Compound  Space group  System  Functional  Result
C2NbSc (10-14)  R-3m, #166  -  an ML model of the study of adsorption in HSE06+D4 (starting from r2SCAN's structures)  ΔE_O* (HSE06+D4) -0.39 eV
V7Re7Si32TcGe  Pmm2  (001) surface  an ML model of the study of adsorption in HSE06 (starting from r2SCAN's structures)  adsorption energy E_ads of CO calculated with the HSE06 hybrid functional -1.80 eV
Ge3Zr5 (001)  I4/mcm, #140  -  ML-RPBE  RPBE-calculated oxygen adsorption energy ΔE_O* -3.05 eV
Ti4Ge2CO  P-3m1  (01-11) surface  ML-RPBE  RPBE-calculated nitrogen adsorption energy ΔE_N* -0.98 eV
B3Si16Ta8V9 (100)  Cmmm, #65  -  ML-r²SCAN  H2O adsorption energy (r2SCAN) -0.92 eV
Y2MoO6  P-421m  (100) surface  an ML model of the study of adsorption in HSE06+D4 (starting from r2SCAN's structures)  HSE06-D4 adsorption energy of H2O -1.28 eV
CrNb4Se8 (0001)  P6_3/mmc, #194  -  an ML model of the study of adsorption in HSE06 (starting from r2SCAN's structures)  adsorption energy E_ads of CO calculated with the HSE06 hybrid functional -1.27 eV
In6Te7 (100)  P2_1/m, #11  -  ML-RPBE  RPBE-calculated nitrogen adsorption energy ΔE_N* 2.02 eV
SnCaO4  Cmmm  (100) surface  ML-RPBE  RPBE-calculated hydrogen adsorption energy ΔE_H* -1.28 eV
Mg9Rh6Sc2Sr (031)  Imm2, #44  -  ML-RPBE  RPBE-calculated hydrogen adsorption energy ΔE_H* -0.63 eV
Ge2MnSc (130)  Pbam, #55  -  ML-r²SCAN  ΔE_Cl* (r2SCAN) -2.37 eV
Pt3Rh10Ti7 (100)  C2/m, #12  -  ML-RPBE  *CO adsorption energy ΔE from RPBE -1.58 eV
Mn3Si (trimanganese silicide)  P6_3/mmc, #194  (10-10) surface plane  ML-RPBE  RPBE-calculated hydrogen adsorption energy ΔE_H* -0.46 eV
As2PdRb2 (130)  Cmcm, #63  -  an ML model of the study of adsorption in HSE06+D4 (starting from r2SCAN's structures)  ΔE_S* (HSE06+D4) -0.92 eV
Cr3W2Zr10 (110)  Im-3m, #229  -  ML-r²SCAN  NH3 adsorption energy (r2SCAN) -1.16 eV
V14MoAu  Fmm2  (011) surface  an ML model of the study of adsorption in HSE06+D4 (starting from r2SCAN's structures)  ΔE_S* (HSE06+D4) -3.80 eV
CMoTh (113)  P4_2/mmc, #131  -  ML-RPBE  RPBE-calculated hydrogen adsorption energy ΔE_H* -0.89 eV
AlSc2Y (001)  Immm, #71  -  ML-RPBE  RPBE-calculated hydrogen adsorption energy ΔE_H* -0.84 eV
Cu2HgTb2 (201)  P4/mbm, #127  -  an ML model of the study of adsorption in HSE06+D4 (starting from r2SCAN's structures)  ΔE_N* (HSE06+D4) -1.59 eV
C4Cr4Ta (001)  I4/m, #87  -  ML-r²SCAN  OH adsorption energy (r2SCAN) -0.88 eV
CaAg6Ga2  P4/mmm  (112) surface  an ML model of the study of adsorption in HSE06 (starting from r2SCAN's structures)  adsorption energy E_ads of HCOO calculated with the HSE06 hybrid functional -2.14 eV
CoPY (301)  Pnma, #62  -  ML-RPBE  RPBE-calculated nitrogen adsorption energy ΔE_N* -0.65 eV
AsIrMo6 (100)  Pm-3, #200  -  ML-r²SCAN  ΔE_H* (r2SCAN) -0.90 eV
PuZn8Sb7Te3  P4/mnc  (212) surface  an ML model of the study of adsorption in HSE06+D4 (starting from r2SCAN's structures)  ΔE_H* (HSE06+D4) -0.01 eV